# Predictions of a model fitted to DFT (not simulated directly)

Task: estimate the ML-r2SCAN meta-GGA result for the Al2O3/ReV interface (remark: a learned potential made the glass; this method failed a lab check).
Answer: metal gate effective work function 4.03 eV

Task: estimate the ML-r2SCAN meta-GGA result for the Al2O3/crystalline AlV interface (remark: a learned potential made the glass; this method failed a lab check).
Answer: metal gate effective work function 3.78 eV

Q: What does ML-r2SCAN meta-GGA give for BeY on amorphous HfO2 (remark: a learned potential made the glass; this method failed a lab check)?
A: The metal gate effective work function is 3.30 eV.

Task: estimate the ML-r2SCAN meta-GGA result for the HfO2/Zn3Mo interface (remark: a learned potential made the glass; this method failed a lab check).
Answer: metal gate effective work function 3.81 eV